Machine-learning estimates, not calculations

Q: What does ML-estimated r2SCAN+rVV10 give for Pnma Co2Si(100) on Pa-3 MgTe2(110) (remark: this method failed a lab check: work of separation)?
A: The W$_{sep}$ is 2.43 J/m^2.